Surrogate-model predictions

With ML-estimated r2SCAN+rVV10, we obtain for tetragonal KAlF4(001) with a fcc Cu(100) overlayer (remark: this method failed a lab check: work of separation) a work of separation (WoS) of 0.18 J m-2.
Calculations on hexagonal Hf5Ge3(0001) with an α-Pt2Si(101) overlayer with ML-estimated r2SCAN+rVV10 yield a work of separation (WoS) of 3.7 J m-2.
With ML-estimated r2SCAN+rVV10, we obtain for monoclinic LaTaO4(001) with a cubic ThN(100) overlayer (remark: this method failed a lab check: work of separation) a work of separation (WoS) of 1.59 J m-2.
Calculations on tetragonal AgAuF4(100) with an orthorhombic Y3Ge5(011) overlayer with ML-estimated r2SCAN+rVV10 (remark: this method failed a lab check: work of separation) yield a work of separation (WoS) of 4.17 J m-2.
With ML-estimated r2SCAN+rVV10, we obtain for tetragonal GeO2(100) with a tetragonal Pt3Ge(211) overlayer (remark: this method failed a lab check: work of separation) a work of separation (WoS) of 0.8 J m-2.
Calculations on Fm-3m Co2MnSi(111) on Fm-3m CoSi2(110) with ML-estimated r2SCAN+rVV10 yield a work of separation (WoS) of 4.47 J m-2.
Calculations on Mo(110) on B-ended ScB2(0001) (aluminium diboride structure) with ML-estimated r2SCAN+rVV10 (remark: this method has passed no lab check, and failed one on pairs that react) yield an interfacial cleavage energy of 6.11 J m-2.
Calculations on hexagonal Zr3Al3C5(0001) with a Mn5Si3-type Y5Si3(0001) overlayer with ML-estimated r2SCAN+rVV10 yield a work of separation (WoS) of 2.28 J m-2.
Calculations on tetragonal TiH2(112) with a bcc Nb(100) overlayer with ML-estimated r2SCAN+rVV10 yield a work of separation (WoS) of 2.77 J m-2.
With ML-estimated r2SCAN+rVV10, we obtain for Fm-3m Co(100) on I41/amd LuPO4(110) (remark: this method failed a lab check: work of separation) a work of separation (WoS) of 0.77 J m-2.
Calculations on Cmcm YSi(010) on P42/mnm SnO2(110) with ML-estimated r2SCAN+rVV10 (remark: this method failed a lab check: work of separation) yield a work of separation (WoS) of 2.54 J m-2.
With ML-estimated r2SCAN+rVV10, we obtain for Os(0001) on Sb2O3(100) (valentinite structure) (remark: this method failed a lab check: a work of adhesion's change between two substrates) an interfacial cleavage energy of 0.77 J m-2.
Calculations on cubic ZrRh3(111) with a L12 CuAu3(111) overlayer with ML-estimated r2SCAN+rVV10 yield a work of separation (WoS) of 3.7 J m-2.
Calculations on Ti(0001) bonded to Mo5Si3(101) (W5Si3 type) with ML-estimated r2SCAN+rVV10 (remark: this method has passed no lab check, and failed one on pairs that react) yield an interfacial cleavage energy of 4.87 J m-2.
Calculations on tetragonal RbAlF4(001) with a cubic MgAg(100) overlayer with ML-estimated r2SCAN+rVV10 (remark: this method failed a lab check: work of separation) yield a work of separation (WoS) of 0.15 J m-2.
Calculations on tetragonal MnIr(110) with an orthorhombic SrSn(010) overlayer with ML-estimated r2SCAN+rVV10 yield a work of separation (WoS) of 1.94 J m-2.
With ML-estimated r2SCAN+rVV10, we obtain for monoclinic ZrO2(111) with a cubic HfN(100) overlayer (remark: this method failed a lab check: work of separation) a work of separation (WoS) of 1.88 J m-2.
With ML-estimated r2SCAN+rVV10, we obtain for Pnma Ni2Ge(100) on Pnma YF3(101) (remark: this method failed a lab check: work of separation) a work of separation (WoS) of 0.53 J m-2.
With ML-estimated r2SCAN+rVV10, we obtain for TiAl(101) on Ca-ended CaZrO3(010) (orthorhombic perovskite structure) (remark: this method failed a lab check: a work of adhesion's change between two substrates) an interfacial cleavage energy of 1.44 J m-2.
With ML-estimated r2SCAN+rVV10, we obtain for cubic HfRu(110) with a cubic CoSi2(111) overlayer a work of separation (WoS) of 4.08 J m-2.
Calculations on orthorhombic Na2PtO2(001) with a tetragonal Pd4Se(100) overlayer with ML-estimated r2SCAN+rVV10 (remark: this method failed a lab check: work of separation) yield a work of separation (WoS) of 1.12 J m-2.
Calculations on P21/m HfS3(001) on I-42d AgInSe2(110) with ML-estimated r2SCAN+rVV10 yield a work of separation (WoS) of 0.18 J m-2.
Calculations on Pm-3m PrB6(111) on P63/mmc MgMoN2(0001) with ML-estimated r2SCAN+rVV10 (remark: this method failed a lab check: work of separation) yield a work of separation (WoS) of 1.88 J m-2.
Calculations on Pm-3n Nb3Ge(100) on Im-3m Na(100) with ML-estimated r2SCAN+rVV10 yield a work of separation (WoS) of 1.28 J m-2.